Q: What does ML-r²SCAN+rVV10 with HSE06 band edges give for Y3Ge4 (001) deposited on MgNb2O6 (010) (remark: this method failed a lab check)?
A: The E_c − E_F at the interface is 0.65 eV.

Task: estimate the ML-r²SCAN+rVV10 with HSE06 band edges result for Fm-3m Ag(111) on Cc Cu2GeSe3(010) (remark: this method failed a lab check).
Answer: E_c − E_F at the interface 0.03 eV

Task: estimate the ML-r²SCAN+rVV10 with HSE06 band edges result for Cmcm Hf3AlN(010) on C2/c Ta2O5(100) (remark: this method failed a lab check).
Answer: E_c − E_F at the interface 0.49 eV

Task: estimate the ML-r²SCAN+rVV10 with HSE06 band edges result for Ag (100) deposited on AlGaN2 (100) [wurtzite (11-20)] (remark: this method failed a lab check).
Answer: E_c − E_F at the interface 2.02 eV

Q: What does ML-r²SCAN+rVV10 with HSE06 band edges give for P-3m1 Zr5Te6(10-11) on I-42d MgGeP2(110) (remark: this method failed a lab check)?
A: The E_c − E_F at the interface is 0.82 eV.

Q: What does ML-r²SCAN+rVV10 with HSE06 band edges give for Cmc21 MoP2(010) on R3m MoS2(0001) (remark: this method failed a lab check)?
A: The E_c − E_F at the interface is 0.66 eV.

Task: estimate the ML-r²SCAN+rVV10 with HSE06 band edges result for Pnma PtSi(100) on C2/m Ga4GeO8(20-1) (remark: this method failed a lab check).
Answer: E_c − E_F at the interface 0.11 eV

Q: What does ML-r²SCAN+rVV10 with HSE06 band edges give for YPd3 (110) deposited on SnO2 (110) (remark: this method failed a lab check)?
A: The E_c − E_F at the interface is -0.31 eV.

Q: What does ML-r²SCAN+rVV10 with HSE06 band edges give for P63/mmc Ti2AlC(0001) on Ia-3 La2O3(110) (remark: this method failed a lab check)?
A: The E_c − E_F at the interface is 0.76 eV.

Task: estimate the ML-r²SCAN+rVV10 with HSE06 band edges result for Os (10-11) deposited on GeSb2Te4 (0001) (remark: this method failed a lab check).
Answer: E_c − E_F at the interface 0.00 eV

Task: estimate the ML-r²SCAN+rVV10 with HSE06 band edges result for Y2BiO2 (103) deposited on LaSeF (0001) (remark: this method failed a lab check).
Answer: E_c − E_F at the interface 0.13 eV

Task: estimate the ML-r²SCAN+rVV10 with HSE06 band edges result for PtSe2 (0001) deposited on SiS2 (110) (remark: this method failed a lab check).
Answer: E_c − E_F at the interface 1.81 eV